Q: What does an ML model of the study of a defect (r2SCAN, against HSE06's band edges) give for interstitial Mg in CaSnO3 (R-3) (remark: further charges may be stable)?
A: The defect formation energy at mid-gap under the most favorable growth conditions is 0.2 eV.

Task: estimate the ML model of the study of a defect (r2SCAN+rVV10, against HSE06's band edges) result for Cl in an interstitial position in CdAg₂GeTe₃Se (Cm, No. 8) (remark: further charges may be stable).
Answer: defect formation energy at mid-gap under the most favorable growth conditions 1.7 eV

Task: estimate the ML-r2SCAN with HSE06 band edges result for Rb at the O position in ZrZnBi₂O₆ (R3, No. 146) (optimal growth conditions for forming the defect) (remark: further charges may be stable).
Answer: defect formation energy E^f for a mid-gap Fermi level 4.0 eV

Q: What does ML-r2SCAN+rVV10 with HSE06 band edges give for Al on the In site in In₃Al₃Sb₄P₂ (P-4m2, No. 115) (optimal growth conditions for forming the defect) (remark: further charges may be stable)?
A: The defect formation energy E^f for a mid-gap Fermi level is -0.1 eV.